According to an ML model of the study of adsorption in HSE06+D4 (starting from r²SCAN's structures), a (110) slab of Al4 Cu1 Ni3 (Im$\bar{3}$m) has an adsorption energy of CH3 by HSE06+D4 of 0.69 eV.
At the ML-RPBE level, a (010) slab of Cr5 Ir1 (Cmmm) shows an adsorption energy of OH by RPBE of -0.95 eV.
According to ML-RPBE, the (30-1) surface of BaPd2As2 (P21/m) has an adsorption energy of C by RPBE of 3.65 eV.
According to an ML model of the study of adsorption in HSE06+D4 (starting from r²SCAN's structures), a ($\bar{4}$12) slab of Cu28 Ga1 In3 (P1) has an adsorption energy of N by HSE06+D4 of 0.91 eV.
According to ML-DFT (r2SCAN), a (011) slab of B16 Mn5 (Pmma) has an adsorption energy of O by r2SCAN of -1.29 eV.
According to ML-RPBE, a (100) slab of C2 Hf3 Tl2 (C2/m) has an adsorption energy of O by RPBE of -0.02 eV.
At the ML model of the study of adsorption in HSE06+D4 (starting from r²SCAN's structures) level, a (20$\bar{2}$1) slab of Ga2 K1 N9 W6 (P$\bar{6}$) shows an adsorption energy of H by HSE06+D4 of -1.31 eV.
According to ML-RPBE, a (001) slab of Ni3 Ti1 (Pmmn) has an adsorption energy of O by RPBE of -0.65 eV.
According to ML-DFT (r2SCAN), a (112) slab of B4 Ru5 Sn1 (Pmmm) has an adsorption energy of NH2 by r2SCAN of -0.75 eV.
At the ML model of the study of adsorption in HSE06+D4 (starting from r²SCAN's structures) level, a (211) slab of Bi1 Ca5 Sn2 (I4/mcm) shows an adsorption energy of H2O by HSE06+D4 of -1.16 eV.
According to an ML model of the study of adsorption in HSE06 (starting from r²SCAN's structures), a (010) slab of C3 Cr2 N1 Zr2 (P$\bar{1}$) has an adsorption energy of H by HSE06 of -0.58 eV.
According to an ML model of the study of adsorption in HSE06 (starting from r²SCAN+rVV10's structures), the (010) surface of InAl2P3 (Cc) has an adsorption energy of H by HSE06 of 0.37 eV.